ML-r²SCAN predicts that the AgAuZn6 (0001) surface in R-3, rhombohedral has a WF of 4.35 eV.
ML-r²SCAN gives the TbPd5Al2 (114) surface in I4/mmm, tetragonal a WF of 4.35 eV.
ML-r²SCAN gives the (011) surface of Sc2Rh3Ga5 in Ibam a WF of 4.22 eV.
ML-r²SCAN gives the YTi2N3 (114) surface in I4/mmm, tetragonal a WF of 2.12 eV.
ML-r²SCAN predicts that the Ca3Cu2Zn9 (123) surface in Immm, orthorhombic has a WF of 3.58 eV.
ML-r²SCAN predicts that the (10-14) surface of TiNbN2 in R-3m has a WF of 2.88 eV.
ML-r²SCAN gives the Ba6Ta8P26O (110) surface in P-1, triclinic a WF of 3.81 eV.
ML-r²SCAN predicts that the (001) surface of CsSc6Te8 in Pmma has a WF of 1.50 eV.
ML-r²SCAN gives the ZrPdGa2 (010) surface in Cmcm, orthorhombic a WF of 4.55 eV.
ML-r²SCAN gives the (010) surface of RbFeZrS3 in Cmcm a WF of 1.52 eV.
ML-r²SCAN gives the LuNi4Au (211) surface in F-43m, cubic a WF of 4.15 eV.
ML-r²SCAN predicts that the Ti7OsRu6 (21-30) surface in R-3, rhombohedral has a WF of 3.89 eV.
ML-r²SCAN gives the La2Ni9Ge (130) surface in Cmmm, orthorhombic a WF of 3.67 eV.
ML-r²SCAN gives the (213) surface of Hf2Pd2Rh4B in I4/mmm a WF of 4.44 eV.
ML-r²SCAN gives the Pt2NiZn4 (110) surface in Cmmm, orthorhombic a WF of 4.21 eV.
ML-r²SCAN predicts that the Ra2ZnPoO6 (111) surface in Fm-3m, cubic has a WF of 4.48 eV.
ML-r2SCAN+rVV10 gives the (210) surface of CaLa3As4 in Pm-3m a WF of 3.74 eV.
ML-r²SCAN gives the AuGa4 (123) surface in I4/m, tetragonal a WF of 4.28 eV.
ML-r2SCAN+rVV10 gives the HgAgZn (20-1) surface in C2/m, monoclinic a WF of 4.41 eV.
ML-r²SCAN gives the MgTi4Ga2 (02-27) surface in R-3m, rhombohedral a WF of 3.76 eV.
ML-r²SCAN gives the Mo3Al4Pt2 (101) surface in C2, monoclinic a WF of 4.67 eV.
ML-r²SCAN predicts that the (0001) surface of TiCoB in P-62m has a WF of 3.80 eV.
ML-r²SCAN gives the Y3Rh4Ga4 (100) surface in I-43m, cubic a WF of 3.66 eV.
ML-r2SCAN+rVV10 gives the (110) surface of Eu4As2O in I4/mmm a WF of 2.10 eV.